Estimates for ideal, clean interfaces

film of AlInAs$_2$(100) [zincblende (110)] on BaZrO$_3$(110) | estimated r2SCAN+rVV10 | work of separation per unit area: 1.71 J/m²
Cmcm NiB(110) on I-42d MgGeAs2(001) | estimated r2SCAN+rVV10 (remark: this method failed a lab check: work of separation) | work of separation per unit area: 2.05 J/m²
Cu(001) on top of C-terminated Ti$_3$AlC(001) | estimated r2SCAN+rVV10 (remark: this method has passed no lab check, and failed one on pairs that react) | interface separation energy: 2.87 J/m²
film of LuPd(100) on KO(111) | estimated r2SCAN+rVV10 (remark: this method failed a lab check: work of separation) | work of separation per unit area: 0.51 J/m²
Sb(0001) on top of N-terminated Ta$_2$N(0001) | estimated r2SCAN+rVV10 (remark: this method has passed no lab check, and failed one on pairs that react) | interface separation energy: 0.42 J/m²
film of WSi$_2$(101) on BaI$_2$(101) | estimated r2SCAN+rVV10 (remark: this method failed a lab check: work of separation) | work of separation per unit area: 0.49 J/m²
film of CaTi$_2$O$_4$(001) on Ca$_2$Si(100) | estimated r2SCAN+rVV10 (remark: this method failed a lab check: work of separation) | work of separation per unit area: 1.34 J/m²
film of Mo$_5$Si$_3$(110) on TbZn(100) | estimated r2SCAN+rVV10 | work of separation per unit area: 3.53 J/m²
film of PdTe(10$\bar{1}$0) on ZrC(100) | estimated r2SCAN+rVV10 | work of separation per unit area: 1.25 J/m²
film of Sb$_2$Te$_2$Se(0001) on hexagonal ZnS(10$\bar{1}$0) [4H polytype] | estimated r2SCAN+rVV10 | work of separation per unit area: 0.26 J/m²
film of Cr$_2$AlC(0001) on Pt$_2$Ge(11$\bar{2}$1) | estimated r2SCAN+rVV10 | work of separation per unit area: 4.43 J/m²
film of Hf$_5$Ge$_3$(10$\bar{1}$1) on Zr$_2$InN(10$\bar{1}$0) | estimated r2SCAN+rVV10 | work of separation per unit area: 2.08 J/m²
R-3m CuCrO2(1-102) on I-42d CuBSe2(110) | estimated r2SCAN+rVV10 | work of separation per unit area: 0.61 J/m²
film of t-HfO$_2$(001) on monoclinic HfZrO$_4$(001) [ferroelectric hafnia (100)] | estimated r2SCAN+rVV10 | work of separation per unit area: 3.55 J/m²
I4/mcm Hf2Si(101) on P-3m1 HfS2(0001) | estimated r2SCAN+rVV10 (remark: this method failed a lab check: work of separation) | work of separation per unit area: 1.26 J/m²
Pm-3n W(111) on Im-3m V(111) | estimated r2SCAN+rVV10 | work of separation per unit area: 6.93 J/m²
film of ZrNi$_3$(10$\bar{1}$1) on SrN$_6$(113) | estimated r2SCAN+rVV10 (remark: this method failed a lab check: work of separation) | work of separation per unit area: 1.2 J/m²
film of NdAlO$_3$(10$\bar{1}$4) on cubic CdSe(110) | estimated r2SCAN+rVV10 | work of separation per unit area: 0.68 J/m²
film of NdTe(100) on MnSb(10$\bar{1}$0) | estimated r2SCAN+rVV10 | work of separation per unit area: 1.04 J/m²
Pm-3m RuAl(110) on I-42d CuGaS2(101) | estimated r2SCAN+rVV10 (remark: this method failed a lab check: work of separation) | work of separation per unit area: 1.81 J/m²
film of Cd(10$\bar{1}$1) on Sn(101) | estimated r2SCAN+rVV10 | work of separation per unit area: 1.09 J/m²
Fm-3m HfB12(111) on Pnma BaCO3(100) | estimated r2SCAN+rVV10 (remark: this method failed a lab check: work of separation) | work of separation per unit area: 0.97 J/m²
P21/m TaSe3(001) on F-43m SiC(110) | estimated r2SCAN+rVV10 (remark: this method failed a lab check: work of separation) | work of separation per unit area: 0.98 J/m²
film of YSb(100) on MnO(100) | estimated r2SCAN+rVV10 (remark: this method failed a lab check: work of separation) | work of separation per unit area: 1.14 J/m²
film of Se(10$\bar{1}$0) on BaTiF$_6$(01$\bar{1}$2) | estimated r2SCAN+rVV10 | work of separation per unit area: 0.2 J/m²
Sc(0001) on TiSi(110) (FeB structure) | estimated r2SCAN+rVV10 (remark: this method has passed no lab check, and failed one on pairs that react) | interface separation energy: 2.91 J/m²
P4/mmm Sr2Nb5O9(001) on Cmcm CrB(010) | estimated r2SCAN+rVV10 | work of separation per unit area: 4.13 J/m²
film of LaMg(100) on K$_2$PtS$_2$(011) | estimated r2SCAN+rVV10 (remark: this method failed a lab check: work of separation) | work of separation per unit area: 0.73 J/m²
Au(111) on top of Al-terminated Nb$_2$AlC(0001) | estimated r2SCAN+rVV10 (remark: this method has passed no lab check, and failed one on pairs that react) | interface separation energy: 3.36 J/m²
film of Ru(10$\bar{1}$0) on HfSe$_3$(001) | estimated r2SCAN+rVV10 (remark: this method failed a lab check: work of separation) | work of separation per unit area: 1.88 J/m²
film of CaPtF$_6$(01$\bar{1}$2) on MgAl$_2$C$_2$(0001) | estimated r2SCAN+rVV10 | work of separation per unit area: 2 J/m²
P3121 BaZnO2(01-12) on Pnma SrZrO3(010) | estimated r2SCAN+rVV10 | work of separation per unit area: 1.85 J/m²